Surrogate-model predictions

Calculations on β-DyH$_2$(111) grown on hexagonal Ru(10$\bar{1}$1) with estimated r²SCAN+rVV10 yield a work of separation of 3.22 J/m^2.
Calculations on tetragonal CuAl$_2$(101) grown on NaCl-type GdSb(100) with estimated r²SCAN+rVV10 yield a work of separation of 1.54 J/m^2.